Estimates, from a fitted model

Columns: ML-estimated volume per atom [Å³ per atom]; ML-estimated heat of formation [eV/atom]
Ba6BiB3Te12: 35 -1.05
Mo2Ag6BrO7F3 (P3m1, no. 156): 15.2 -1.28
NaCd2NO5: 12.8 -1.08
TbCoB5O10: 8.9 -2.77
Mn3BePb4F22: 13.3 -2.54
Rb2Ga2P2O9: 15.7 -2.53
Ho3ClO4: 16.2 -3.75
Ba3LuNi3Ge5B: 21 -0.63
Ho3AlO6: 13.0 -3.84
Zr6Na7F31: 13.9 -3.74
CsGd2S4Cu: 25 -1.89
Rb3Sr4La3Cu2O12: 16.7 -2.63
NaCs2V0.98P0.02O4: 19.6 -2.35
Pr4Te3S4: 28 -1.95
NaBa3Mn4V7Ni3O28: 12.9 -2.43
RuH9AuC3I3: 15.8 -0.14